Machine-learning estimates, not calculations

cubic SrMnO$_{3}$(111) with a tetragonal CoSn$_{2}$(100) overlayer by ML-predicted r²SCAN+rVV10 (remark: this method failed a lab check: work of separation) -> W$_{sep}$ 1.5 J/m2
cubic TaIr$_{3}$(111) with a L12 VIr$_{3}$(111) overlayer by ML-predicted r²SCAN+rVV10 -> W$_{sep}$ 6.5 J/m2
hexagonal Re(10-11) with a tetragonal Nb$_{4}$N$_{5}$(100) overlayer by ML-predicted r²SCAN+rVV10 -> W$_{sep}$ 3.5 J/m2
P4/mmm TiAl(101) on Fm-3m ZrO2(111) by ML-predicted r²SCAN+rVV10 (remark: this method failed a lab check: work of separation) -> W$_{sep}$ 1.8 J/m2
trigonal ZrS$_{2}$(0001) with a hexagonal MoS$_{2}$(0001) overlayer by ML-predicted r²SCAN+rVV10 -> W$_{sep}$ 0.3 J/m2
rock-salt NiO(100) with a cubic Ba$_{3}$SnO(100) overlayer by ML-predicted r²SCAN+rVV10 (remark: this method failed a lab check: work of separation) -> W$_{sep}$ 0.8 J/m2
cubic PdCu$_{3}$(110) with a cubic HoTl(110) overlayer by ML-predicted r²SCAN+rVV10 -> W$_{sep}$ 3.3 J/m2
hexagonal CrSi$_{2}$(10-10) with a cubic HfN(100) overlayer by ML-predicted r²SCAN+rVV10 (remark: this method failed a lab check: work of separation) -> W$_{sep}$ 3.1 J/m2
rhombohedral Sr$_{2}$NI(0001) with an orthorhombic NiGe(001) overlayer by ML-predicted r²SCAN+rVV10 (remark: this method failed a lab check: work of separation) -> W$_{sep}$ 0.2 J/m2
L12 HfIr$_{3}$(111) with a hexagonal Nb$_{2}$AlC(0001) overlayer by ML-predicted r²SCAN+rVV10 -> W$_{sep}$ 5.7 J/m2
cubic CdSe(110) with a cubic NbC(100) overlayer by ML-predicted r²SCAN+rVV10 (remark: this method failed a lab check: work of separation) -> W$_{sep}$ 0.7 J/m2
Im-3m Cs(110) on R-3m KLaS2(10-11) by ML-predicted r²SCAN+rVV10 (remark: this method failed a lab check: work of separation) -> W$_{sep}$ 0.4 J/m2
bcc Cr(111) with a hexagonal MoN(11-20) overlayer by ML-predicted r²SCAN+rVV10 -> W$_{sep}$ 4.2 J/m2
SiC(110) (F-43m) with an orthorhombic ScGe(001) overlayer by ML-predicted r²SCAN+rVV10 (remark: this method failed a lab check: work of separation) -> W$_{sep}$ 2.4 J/m2
cubic CdF$_{2}$(111) with a hexagonal NbSe$_{2}$(0001) overlayer by ML-predicted r²SCAN+rVV10 (remark: this method failed a lab check: work of separation) -> W$_{sep}$ 0.3 J/m2
hcp Lu(0001) with a fluorite-type PtIn$_{2}$(111) overlayer by ML-predicted r²SCAN+rVV10 -> W$_{sep}$ 2.6 J/m2
R-3c LaAlO3(01-12) on Fm-3m CeO2(110) by ML-predicted r²SCAN+rVV10 -> W$_{sep}$ 1.3 J/m2
hexagonal MoS$_{2}$(0001) with a hexagonal K$_{3}$Bi(0001) overlayer by ML-predicted r²SCAN+rVV10 -> W$_{sep}$ 0.4 J/m2
monoclinic Bi$_{2}$O$_{3}$(010) with a TiO$_{2}$(100) (P4$_{2}$/mnm) overlayer by ML-predicted r²SCAN+rVV10 -> W$_{sep}$ 0.6 J/m2
trigonal SrSb$_{2}$O$_{6}$(10-11) with a tetragonal Ta$_{5}$Si$_{3}$(101) overlayer by ML-predicted r²SCAN+rVV10 (remark: this method failed a lab check: work of separation) -> W$_{sep}$ 2.7 J/m2
Cmce CoGe2(110) on P6/mmm LaGa2(10-11) by ML-predicted r²SCAN+rVV10 -> W$_{sep}$ 2.4 J/m2
Al(111) on SrSnO$_{3}$(001) by ML-predicted r²SCAN+rVV10 (remark: this method failed a lab check: a work of adhesion's change between two substrates) -> W$_{sep}$ 2.2 J/m2
Ccce AuSn4(010) on F-43m TmNiSb(100) by ML-predicted r²SCAN+rVV10 (remark: this method failed a lab check: work of separation) -> W$_{sep}$ 1.9 J/m2
trigonal NiTe$_{2}$(0001) with a cubic V$_{3}$Sb(100) overlayer by ML-predicted r²SCAN+rVV10 -> W$_{sep}$ 2.2 J/m2